Predictions of a model fitted to DFT for known or invented materials (not calculations):

Calculations on indium hopping between interstitial positions in YPt2In [P2_1/m, No. 11] (path: the easiest) with ML-r2SCAN on a learned potential's paths yield a migration barrier of 0.44 eV.

With ML-HSE06, we obtain for LiMn11Ge11O33(CO3) [P1, No. 1] an estimated band gap of 2.12 eV.

With ML-r2SCAN+rVV10, we obtain for Sn2Hg3BO2F11 [P2_1/c, No. 14] a hole mass of 6.4 m_e.

Calculations on a silver subfluoride (01-11)/dysprosium borate (100) [Cmcm] Schottky contact with ML-r2SCAN+rVV10 with HSE06 band edges (remark: this method failed a lab check; 4f levels left out) yield an electron barrier of 4.24 eV.

With ML-HSE06, we obtain for melt-quenched amorphous Mg0.5Al0.44Ta0.06O0.8N0.34 (remark: a learned potential made the glass) an estimated gap with tail states of 3.61 eV.

With an ML model of a calculation of effective masses (r2SCAN on HSE06's structure, without spin-orbit coupling), we obtain for Cd8Se7S [F-43m] a mean hole mass of 0.82 mₑ.

Calculations on a platinum digermanide contact to AlGaN2(10-10) with ML-r2SCAN yield an interface energy of 1.62 J/m².

Calculations on CuPd(110) bonded to baddeleyite-type hafnium oxide (111) with ML-r2SCAN+rVV10 (remark: this method failed a lab check) yield a work of separation of 1.26 J/m².

With ML-r2SCAN, we obtain for Y3Ag3Ge2Si [P-62m, No. 189] a bulk modulus of 93 GPa.

With ML-r2SCAN+D3, we obtain for melt-quenched amorphous Ge48Si18Te34 (at.%) (remark: a learned potential made the glass) a formation energy of 0.05 eV/atom.

Calculations on LiAlGe(110) covered by silicon carbide (110) [F-43m], coincidence cell 2 with ML-r2SCAN+rVV10 with HSE06 band edges yield a valence offset (film less substrate) of -1.63 eV.

With ML-r2SCAN, we obtain for La7ScCoNi7Ge16 [Cmcm, No. 63] a bulk modulus of 103 GPa.

With ML-r2SCAN, we obtain for (Y,Ag)Ox-inserted amorphous SiO2/HfO2 (inserted cations: 75% Y, 25% Ag) (remark: a learned potential made the glass; this method failed a lab check; the HfO2 is largely crystalline) a threshold shift of -0.705 V.

With ML-r2SCAN+rVV10, we obtain for Y2BiSe [R-3m, No. 166] a formation energy of -1.55 eV per atom.

With ML-r2SCAN+rVV10 with HSE06 band edges, we obtain for monolayer bismuth oxybromide on a cadmium(0001) electrode (remark: this method failed a lab check) an electron barrier of -0.45 eV.

With ML-r2SCAN+rVV10 with HSE06 band edges, we obtain for Re(0001) on NaTaO3(001) (orthorhombic perovskite structure) an electron barrier of 0.32 eV.

With ML-r2SCAN+U, we obtain for SrURuO6 [P312, No. 149] a bulk modulus of 97 GPa.

Calculations on As on Zn's site in ZnSiAs2 [I-42d] (in the growth that favours it most) with ML-r2SCAN with HSE06 band edges (remark: further charges may be stable) yield a formation energy with Fermi level in mid gap of 2.08 eV.

With ML-r2SCAN, we obtain for Mg in Ag at 900 K a free energy of segregation to grain boundaries of -0.13 eV.

Calculations on K2Ce(SeO4)2 [I4_1/amd, No. 141] with ML-HSE06 yield an electronic permittivity of 2.94.

With an ML model of a dielectric-dependent hybrid+SOC, we obtain for the β-(InxGa1−x)2O3 (x = 0.25)/β-Al0.25In0.25Ga1.5O3 interface, pseudomorphic on β-AlGaO3(010) (remark: this method failed a lab check) a hole barrier from the first layer into the second of 0.06 eV.

Calculations on H14SeS2Br19O2 [P-1, No. 2] with ML-r2SCAN+rVV10 yield a hole mass of 5.4 m_e.

Calculations on the gallium arsenide/In0.1875Ga0.8125As0.75P0.25 interface, pseudomorphic on AlAs0.625Sb0.375(001) with ML-HSE06+SOC (remark: this method failed a lab check) yield an electron barrier from the first layer into the second of 0.00 eV.

Calculations on FrHg2F7 [Cmmm] with ML-r2SCAN+rVV10 yield an estimated band gap of 0.00 eV.

Calculations on a pair of Bi_Se and Se_Bi antisite defects in Bi3O2Se3 [I4/mmm, No. 139] (charge: 0) with ML-r2SCAN yield an energy to exchange two nearby atoms of 2.39 eV.

Calculations on a CoGa(110)/hexagonal molybdenum ditelluride (0001) Schottky contact with ML-r2SCAN+rVV10 with HSE06 band edges (remark: this method failed a lab check) yield an electron barrier of 0.39 eV.

With ML-r2SCAN, we obtain for the dilute limit of S doping in Ag [P6_3/mmc, No. 194] a heat of solution from its element of 0.35 eV.

With ML-r2SCAN, we obtain for Ta4Ag4C3 [Cm, No. 8] an estimated band gap of 0.00 eV.

Calculations on ordered Ba0.625Ca0.375Te [R-3m, No. 166] with ML-r2SCAN+rVV10 yield an estimated band gap of 1.81 eV.

Calculations on magnesium(0001) bonded to yttrium fluoride (111) with ML-r2SCAN+rVV10 with HSE06 band edges yield an electron barrier of 2.83 eV.

Calculations on the interface between crystalline Ti3Ir and amorphous zirconia with ML-r2SCAN (remark: a learned potential made the glass; this method failed a lab check) yield an effective work function of 3.65 eV.

With ML-r2SCAN with HSE06 band edges, we obtain for Sb on Ge's site in SrCa3Ge2 [Pmc21] (remark: further charges may be stable) a transition level above valence band (+1/0) of 0.79 eV.